| formula | symmetry | method | largest longitudinal d [pC/N] |
|---|---|---|---|
| KInTeS | Cc | ML-r2SCAN+rVV10 and r2SCAN | 13.3 |
| NaGe$_2$N$_3$ | R3m | ML-r2SCAN | 2.9 |